These calculated values have been blurred a little, so none is exact

| compound | case | theory | pairing energy (N_O⁻ + Sn_Hf⁰ ⇌ (N_O–Sn_Hf)⁻, positive means attraction) [eV] |
|---|---|---|---|
| monoclinic hafnium(IV) oxide | tin–nitrogen defect pair (Sn_Hf–N_O) | approximate hybrid DFT (HSE06) | 0.12 |